Properties predicted by machine learning for materials that may not exist (not calculations):

Calculations on Cu2CdGe5S12 [No. 82] with ML-DFT (r2SCAN) yield an electron polaron mass of 0.303 m_e. With ML-DFT (r2SCAN), we obtain for Cu4Au4Sn [No. 87] a density of 13.6 g/cm³. Calculations on Rb2Se2 [Immm] with ML-r2SCAN+rVV10 yield an elastic constant (C66) of 3.2 GPa. With ML-DFT (r2SCAN), we obtain for Mn8IrO19 [No. 12] a mean field temperature of 298 K.